Learned estimates of DFT results for materials that may not exist (not simulated directly):

With ML-r2SCAN, we obtain for La4NiPd3 (space group No. 123) a C12 of 57 GPa.

With ML-r2SCAN, we obtain for Ba8GaCo7Mo16 (space group No. 164) a C12 of 40 GPa.